Machine-learning estimates for materials that may not exist.

[ML-r²SCAN] cubic CoNiZnAl (#216): largest atomic moment = 1.15 μB
[ML-r2SCAN+U] monoclinic MnSb₃(PO₄)₄ (#6): largest atomic moment = 3.59 μB
[ML-r²SCAN] tetragonal TiMnIrAl (#119): largest atomic moment = 3.70 μB
[ML-r2SCAN+U] tetragonal Sr₆Mn₂Fe₂O₁₃ (#123): largest atomic moment = 3.68 μB
[ML-HSE] cubic Gd₂MnGeO₇ (#227): largest atomic moment = 7.0 μB
[ML-r²SCAN] tetragonal Ti₄MoC₅ (#87): largest atomic moment = 0.218 μB
[ML-r²SCAN] cubic GaIr₄S₈ (#216): largest atomic moment = 0.133 μB
[ML-r2SCAN+U] monoclinic Ga₄Cu₃B₂O₁₂ (#4): largest atomic moment = 0.73 μB
[ML-r2SCAN+U] hexagonal FeLa₂Ga₂O₆N (#186): largest atomic moment = 3.77 μB
[ML-r2SCANh] tetragonal GaCoMoO₇ (#123): largest atomic moment = 1.42 μB
[ML-r²SCAN] rhombohedral Ca₂Mn₂YN₅ (#166): largest atomic moment = 2.49 μB
[ML-r2SCAN+U] orthorhombic Na₆NiO₄ (#36): largest atomic moment = 1.58 μB